Estimated by a model fitted to DFT

{"formula": "film of Sc3InN(111) on ZrRh3(111)", "xc": "ML-predicted r2SCAN+rVV10", "ideal work of separation (W_sep) [J/m²]": 4.16}
{"formula": "film of Mo(110) on LaGa2(10-12)", "xc": "ML-predicted r2SCAN+rVV10", "ideal work of separation (W_sep) [J/m²]": 2.99}
{"formula": "film of CuAl(001) on NbSi2(10-10)", "xc": "ML-predicted r2SCAN+rVV10", "ideal work of separation (W_sep) [J/m²]": 3.23}
{"formula": "film of TmAu(111) on TaAs(001)", "xc": "ML-predicted r2SCAN+rVV10", "ideal work of separation (W_sep) [J/m²]": 3.03}
{"formula": "film of α-W(110) on Y2S3(10-1)", "xc": "ML-predicted r2SCAN+rVV10", "remark": "this method failed a lab check: work of separation", "ideal work of separation (W_sep) [J/m²]": 1.51}
{"formula": "film of Ti2GaC(0001) on CuAu3(110)", "xc": "ML-predicted r2SCAN+rVV10", "ideal work of separation (W_sep) [J/m²]": 4}
{"formula": "α-MoB-structured MoB(112)–Zn(0001) interface", "xc": "ML-predicted r2SCAN+rVV10", "remark": "this method has passed no lab check, and failed one on pairs that react", "separation work [J/m²]": 2.42}
{"formula": "I-4 Cu2ZnSnS4(100) on Pnma BaI2(100)", "xc": "ML-predicted r2SCAN+rVV10", "ideal work of separation (W_sep) [J/m²]": 0.81}
{"formula": "film of NdB6(111) on hexagonal Co(0001)", "xc": "ML-predicted r2SCAN+rVV10", "ideal work of separation (W_sep) [J/m²]": 2.97}
{"formula": "film of YGe(001) on Y3Ge4(001)", "xc": "ML-predicted r2SCAN+rVV10", "ideal work of separation (W_sep) [J/m²]": 2.49}
{"formula": "film of Mo2C(111) on TiC(100)", "xc": "ML-predicted r2SCAN+rVV10", "ideal work of separation (W_sep) [J/m²]": 3.68}
{"formula": "film of Al(100) on Ag2SO4(011)", "xc": "ML-predicted r2SCAN+rVV10", "remark": "this method failed a lab check: work of separation", "ideal work of separation (W_sep) [J/m²]": 1.59}